At the ML-r²SCAN level, BiFe4Sc in No. 216 shows a shear modulus μ of 55 GPa.
According to ML-HSE06+D3, Ac2Br2Ge in No. 166 has a formation energy of -1.69 eV per atom.
According to ML-r²SCAN, the (10-1) facet of Al7O12Y in No. 7 has a surface energy per unit area of 1.67 J m⁻².
At the ML-r²SCAN level, LaRu2Si in No. 63 shows a shear modulus μ of 48.3 GPa.
According to ML-r²SCAN, Na3Y12V4Ga3Te6S12 in I4/m has a bulk modulus of 65 GPa.
According to ML-r2SCAN+rVV10, ordered K0.5Rb0.5AgS in No. 2 has a hole mass of 1.02 mₑ.
At the ML-r²SCAN level, Ir3O10V2 in No. 136 shows a bulk modulus of 281 GPa.
According to ML-r2SCAN+rVV10, glassy W–Te–O (16.2 at.% W, 11.7 at.% Te and 72.1 at.% O) (remark: a learned potential made the glass) has a tensile modulus of 43.8 GPa.
At the ML-r²SCAN level, AuBaYZn in No. 216 shows a Drude plasma energy ħΩ_p of 4.13 eV.
According to ML-r2SCAN with HSE06 band edges, Ni4B3 on top of 3C-SiC(110) (remark: this method failed a lab check) has an electron barrier height of 0.61 eV.
At the ML-r²SCAN level, dilute-limit Mo incorporation in W in No. 223 shows an E_sol relative to the pure solute element of 0.04 eV.
At the ML-r2SCAN with HSE06 band edges level, Cu2As on top of InP(110) (remark: this method failed a lab check) shows an electron barrier height of 0.38 eV.
At the ML-r2SCAN+rVV10 level, the (11-1) surface of BaC2O4 in P21/c shows an IP of 6.20 eV.
At the ML-r²SCAN level, InLa3Lu4S2Se6 in No. 2 shows a predicted band gap of 0.00 eV.
According to ML-r²SCAN, TiCo4Al3 in I4/mmm has a formation energy of -0.55 eV per atom.
At the ML-r²SCAN level, Hf3N2O3 in No. 36 shows a shear modulus μ of 80 GPa.
At the ML-r²SCAN level, Hg2Mg6PdS9Sn in No. 31 (temperature: 300 K) shows a k_L (no isotope scattering) of 2.27 W/(m·K).
At the ML-r2SCAN+rVV10 with HSE06 band edges level, Ru(10-10)/ML MoSSe (S side down) (remark: this method failed a lab check) shows an electron barrier height of 0.71 eV.
At the ML-HSE06 + SOC level, In0.375Ga0.625P0.125Sb0.875/In0.0625Al0.5625Ga0.375As0.375Sb0.625, coherently strained to (001)-oriented ZnSe (remark: this method failed a lab check) shows a VBM of the first layer relative to the second layer of 0.57 eV.
At the ML-HSE level, glassy Si–La–Ta–Ti–O (11.1 at.% Si, 10.8 at.% La, 9.1 at.% Ta, 2.7 at.% Ti and 66.4 at.% O) (remark: a learned potential made the glass) shows a predicted gap with tail states of 4.94 eV.
According to ML-r²SCAN, AgO5PaSr in No. 15 has a hole mass of 2.49 mₑ.
According to ML-r²SCAN, a-ZrO2 with a Pt3Ru metal gate (remark: a learned potential made the glass; this method failed a lab check) has a WF_eff of 4.97 eV.
According to ML-HSE06 + SOC, In0.1875Ga0.8125As0.375P0.625/AlAs0.5P0.4375Sb0.0625, coherently strained to (001)-oriented In0.0625Al0.9375P (remark: this method failed a lab check) has a VBM of the first layer relative to the second layer of 0.29 eV.